Calculated results with some random noise added

* aluminium nitride (AlN), hafnium–calcium complex (Hf_{Al}–Ca_{Al}): approximate HSE06 E_CBM - E(0/-1) 0.38 eV
* monoclinic hafnium(IV) oxide (P2_1/c, no. 14), yttrium–tantalum complex (Y_{Hf}–Ta_{Hf}): approximate HSE06 acceptor ionization energy (0/-1) 4.91 eV
* alpha-aluminum(III) oxide (R-3c, no. 167), titanium–calcium complex (Ti_{Al}–Ca_{Al}): approximate HSE06 E_bind (Fermi energy at mid-gap, positive = bound) 0.55 eV
* 4H-carborundum, vacancy–fluorine complex (V_{C}–F_{C}): approximate HSE06 (remark: at or just beyond a band edge in HSE06) E_CBM - E(+4/+3) 3.07 eV
* cubic yttrium sesquioxide, substitutional aluminum impurity at the yttrium site (Al_{Y}): approximate HSE06 E_CBM - E(+2/+1) 5.06 eV
* gallium mononitride (GaN), beryllium–arsenic complex (Be_{Ga}–As_{N}): approximate HSE06 (remark: As_N–Be_Ga(+4) can rearrange into a lower defect; As_N–Be_Ga(+4) has rearranged away from the named sites; As_N–Be_Ga(+4) may not be converged; As_N–Be_Ga can rearrange into a lower defect) E_bind (Fermi energy at the valence band edge, positive = bound) 2.58 eV
* ordered Hf0.5Zr0.5O2 (Pc, no. 7), hydrogen–vacancy complex (H_{i}–V_{Hf}), an ordered alloy: approximate HSE06 (remark: the host may rearrange around v_Hf–H_i(+2); a lower state of v_Hf–H_i(+2) may be missing; the host may rearrange around v_Hf–H_i(+1)) E(+2/+1) - E_VBM 0.68 eV
* zinc monoselenide (ZnSe), Ni_{i} migration, neutral charge state: approximate HSE06 migration barrier for 3D percolation 0.68 eV
* elemental silicon (Si), phosphorus–phosphorus complex (P_{Si}–P_{Si}): approximate HSE06 E_bind ((P_{Si}-P_{Si})⁰ formed from P_{Si}⁺¹ + P_{Si}⁺¹ + 2 e⁻, positive = bound) 1.07 eV
* α-quartz SiO2 (P3221), Al on Si's site next to F on O's site: approximate HSE06 (remark: the host may rearrange around F_O(0)) E_bind (neutral defects, positive = bound) 6.07 eV
* β-trisilicon tetranitride, silicon–germanium complex (Si_{N}–Ge_{Si}): approximate HSE06 (remark: some electrons of Ge_Si–Si_N(-3) may be the host's own; Ge_Si–Si_N can rearrange into a lower defect) E_bind ((Ge_{Si}-Si_{N})⁻³ formed from Ge_{Si}⁻² + Si_{N}⁻¹, positive = bound) 0.87 eV